ML-r²SCAN gives Mn4InBiPd18 (Cccm) a highest spin moment in any atom-centred sphere of 4.22 Bohr magnetons. ML-r²SCAN predicts that V4Ni5Pt4 (I4/m) has a highest spin moment in any atom-centred sphere of 0.63 Bohr magnetons. ML-r²SCAN+U gives NaCuPO4 (Cmce) a highest spin moment in any atom-centred sphere of 0.71 Bohr magnetons. ML-r²SCAN predicts that YCr2Ge2 (I4/mmm) has a highest spin moment in any atom-centred sphere of 3.11 Bohr magnetons. ML-r²SCAN gives HfCoRuSn (F-43m) a highest spin moment in any atom-centred sphere of 1.43 Bohr magnetons. ML-r²SCAN gives SrMnOSe (Pnma) a highest spin moment in any atom-centred sphere of 3.77 Bohr magnetons. ML-r²SCAN predicts that Gd3NbO4Se3 (Pna21) has a highest spin moment in any atom-centred sphere of 6.96 Bohr magnetons. ML-r²SCAN predicts that Ta2CoIr2CuIn2 (P-4m2) has a highest spin moment in any atom-centred sphere of 1.78 Bohr magnetons. ML-r²SCAN+U gives NaMoSi2O6 (Pc) a highest spin moment in any atom-centred sphere of 1.78 Bohr magnetons. ML-r²SCAN predicts that NiPd3As2 (Ibam) has a highest spin moment in any atom-centred sphere of 0.28 Bohr magnetons. ML-r²SCAN gives CuAsPdF8 (P-31m) a highest spin moment in any atom-centred sphere of 1.16 Bohr magnetons. ML-r²SCAN+U predicts that Cs7Co5RuF21 (I4mm) has a highest spin moment in any atom-centred sphere of 2.72 Bohr magnetons. ML-r²SCAN predicts that Ho2CoAl3 (P-3m1) (remark: 4f moments left out) has a highest spin moment in any atom-centred sphere of 1.22 Bohr magnetons. ML-r²SCAN+U predicts that Sr2Co(VO4)2 (P21/c) has a highest spin moment in any atom-centred sphere of 2.63 Bohr magnetons. ML-r²SCAN+U predicts that Co2(AsO4)Br (P21/m) has a highest spin moment in any atom-centred sphere of 2.55 Bohr magnetons. ML-r²SCAN gives BaMnNiAs2 (I-4m2) a highest spin moment in any atom-centred sphere of 3.64 Bohr magnetons. ML-r²SCAN predicts that Rb2RuAs2 (Fd-3m) has a highest spin moment in any atom-centred sphere of 0.54 Bohr magnetons. ML-r²SCAN predicts that Sr10Ni5B6Ir25O4 (P4/mbm) has a highest spin moment in any atom-centred sphere of 0.84 Bohr magnetons. ML-r²SCAN predicts that V3Te5Pd2S2 (P4/mmm) has a highest spin moment in any atom-centred sphere of 1.43 Bohr magnetons. ML-r²SCAN predicts that BaNi3Ge2 (P63/mmc) has a highest spin moment in any atom-centred sphere of 0.39 Bohr magnetons. ML-r²SCAN gives Sr2MnMg3Ge4 (P-4m2) a highest spin moment in any atom-centred sphere of 4.09 Bohr magnetons. ML-r²SCAN+U predicts that AlFeCu2Si4O13 (P21/m) has a highest spin moment in any atom-centred sphere of 3.97 Bohr magnetons. ML-r²SCAN predicts that Ti2Zn3Ni2Pd2Au2 (P2/m) has a highest spin moment in any atom-centred sphere of 0.46 Bohr magnetons. ML-r²SCAN gives ScSnFeCo (F-43m) a highest spin moment in any atom-centred sphere of 2.36 Bohr magnetons.